Machine-learning estimates, not calculations

surrogate HSE06 run on beta-Ga2O3 in C2/m, Y_Ga-Zn_Ga pair (remark: shallow levels aren't counted) finished: 0/-1 ionization level above the VBM = 1 eV
estimated HSE06 run on monoclinic HfO2, substitutional B on the Hf site and substitutional Sn on the Hf site on neighbouring sites (remark: shallow levels aren't counted) finished: transition level above valence band (+2/+1) = 0.36 eV
estimated HSE06 run on 4H-SiC in P63mc, complex of Sn on the Si sublattice and Sc at a site normally held by Si at nearest-neighbour separation (remark: shallow levels aren't counted) finished: transition level for 0/-1 relative to the VBM = 0.53 eV
ML-estimated HSE06 run on alpha-quartz SiO2 in P3221, substitutional arsenic on the silicon sublattice paired with strontium substituting for silicon (remark: shallow levels aren't counted) finished: -1/-3 level, VBM-referenced = 6.17 eV
ML-predicted HSE06 run on wurtzite GaN, Ba on Ga's site next to Cl on N's site (remark: shallow levels aren't counted) finished: ε(+2/+1) referenced to the valence band edge = 0.29 eV
surrogate HSE06 run on α-Al2O3, As_O-C_O complex (remark: shallow levels aren't counted) finished: energy of the +7/+5 transition above the valence band top = 0.17 eV
estimated HSE06 run on monoclinic ZrO2, Cl-on-O substitution immediately neighbouring a single Nb atom replacing Zr (remark: shallow levels aren't counted) finished: position of the +1/0 level above the VBM = 4.07 eV
surrogate HSE06 run on wurtzite AlN in P63mc, single H interstitial and the Mn interstitial on neighbouring sites (remark: shallow levels aren't counted) finished: thermodynamic charge transition level (0/-1) from the valence band = 4.34 eV